Estimates from a network trained on simulations (not calculations):

Cu₂Al₂TeS₃ in C2, substitutional magnesium impurity at the aluminum site | ML-r2SCAN with HSE06 band edges (remark: further charges may be stable) | trap level Et − Ev (0/−1) 0.2 eV
zinc metasilicate in R3̄, substitutional chlorine impurity at the oxygen site | ML-r2SCAN with HSE06 band edges (remark: further charges may be stable) | trap level Et − Ev (0/−1) 5.6 eV
mercury sulfide in P3₂21, substitutional lithium impurity at the mercury site | ML-HSE06 (remark: further charges may be stable) | trap level Et − Ev (0/−1) 0.5 eV
silica in Cc, substitutional nitrogen impurity at the oxygen site | ML-r2SCAN with HSE06 band edges (remark: further charges may be stable) | trap level Et − Ev (0/−1) 3.8 eV
YAl₃N₄ in Cm, substitutional carbon impurity at the nitrogen site | ML-r2SCAN with HSE06 band edges (remark: further charges may be stable) | trap level Et − Ev (0/−1) 1.6 eV
tungsten diselenide in P6₃/mmc, vacancy on the selenium sublattice | ML-r2SCAN+rVV10 with HSE06 band edges (remark: further charges may be stable) | trap level Et − Ev (0/−1) 1.1 eV
Sr₃B₂N₄ in Pnnm, substitutional beryllium impurity at the boron site | ML-HSE06 (remark: further charges may be stable) | trap level Et − Ev (0/−1) 0.8 eV
RbNa2BO3 in Pmmn, Si on B's site | ML-r2SCAN with HSE06 band edges (remark: further charges may be stable) | trap level Et − Ev (0/−1) 3.9 eV
ZnInPSe in R3m, Se on P's site | ML-r2SCAN with HSE06 band edges (remark: further charges may be stable) | trap level Et − Ev (0/−1) 1.9 eV
AgBi2Se3F in P21/m, Pb on Bi's site | ML-DD-RSH-CAM (remark: further charges may be stable) | trap level Et − Ev (0/−1) 0.0 eV
NaYSnO₄ in Pnma, vacancy on the yttrium sublattice | ML-HSE06 (remark: further charges may be stable) | trap level Et − Ev (0/−1) 1.6 eV
CaY₃Si₈CN₁₃ in P3, vacancy on the nitrogen sublattice | ML-DD-RSH-CAM (remark: further charges may be stable) | trap level Et − Ev (0/−1) 3.9 eV
copper zinc silicon sulfide in I4̄2m, substitutional indium impurity at the zinc site | ML-r2SCAN with HSE06 band edges (remark: further charges may be stable) | trap level Et − Ev (0/−1) 1.9 eV
wurtzite-stannite Cu₂MgSiS₄, substitutional aluminum impurity at the magnesium site | ML-HSE06 (remark: further charges may be stable) | trap level Et − Ev (0/−1) 2.7 eV
CaAl₂O(BO₃)₂ in R3̄c, substitutional beryllium impurity at the boron site | ML-r2SCAN with HSE06 band edges (remark: further charges may be stable) | trap level Et − Ev (0/−1) 2.1 eV
BaSrAg2Te2F2 in P4mm, Ag vacancy | ML-HSE06 (remark: further charges may be stable) | trap level Et − Ev (0/−1) 0.0 eV